compound; space group; system; method; remark; result
Nd1 Se4 Tl5; #12; -; ML-HSEsol; without LO-TO splitting; highest phonon wavenumber at q = 0 (without LO–TO splitting) 151 1/cm
magnesium orthotellurate; #15; -; ML-r2SCAN+U; -; G 73 GPa
NbNi3 on N-terminated diamond(110); -; -; ML-r2SCAN with HSE06 band edges; this method failed a lab check; n-type Schottky barrier 2.59 eV
Cd1 Cl2 I2 Rb2; #14; -; ML-r2SCAN+rVV10; -; estimated E_gap 3.57 eV
Ca2 Co2 Mg2 Si3; #23; -; ML-r²SCAN; -; bulk resistivity at room temperature 47 μΩ-cm
amorphous Ge9Zn6Se85; -; -; ML-r2SCAN with HSE06's shift; "a learned potential made the glass; this method failed a lab check"; estimated optical band gap (Tauc) 1.52 eV
C3 Cu2 Se2; #11; -; ML-LDA; -; estimated E_gap 0.00 eV
Ga6 Li1 Pa1 Se2 Te10; #2; Br_Se; ML-HSE06; further charges may be stable; (+/0) donor level above the valence band 1.22 eV